Estimates for ideal, clean interfaces

Crystal & Functional & Remark & Separation work [J/m²] \\
\hline
Y(0001)/α-silicon nitride-type Si3N4(10−10) interface & estimated r2SCAN+rVV10 & this method failed its lab check & 3.57 \\